# Values estimated by a neural network for known or invented materials

crystal; theory; free energy of segregation to grain boundaries [eV]
Bi-doped Mo at 800 K; ML-r2SCAN meta-GGA; -1.61
Tl-doped W at 550 K; ML-r2SCAN meta-GGA; -1.90
Cd in Ta at 700 K; ML-r2SCAN meta-GGA; -0.41
Hf in Cu at 400 K; ML-r2SCAN meta-GGA; -0.88
B-doped Ta at 450 K; ML-r2SCAN meta-GGA; -2.65
Mn-doped Co at 800 K; ML-r2SCAN meta-GGA; -0.25
I-doped Co at 600 K; ML-r2SCAN meta-GGA; -1.27
Ba-doped Ru at 800 K; ML-r2SCAN meta-GGA; -1.89
Br-doped Ir at 750 K; ML-r2SCAN meta-GGA; -1.75
Au in Pd at 750 K; ML-r2SCAN meta-GGA; -0.15
Sn-doped Al at 800 K; ML-r2SCAN meta-GGA; -0.65
N-doped Ta at 750 K; ML-r2SCAN meta-GGA; -1.25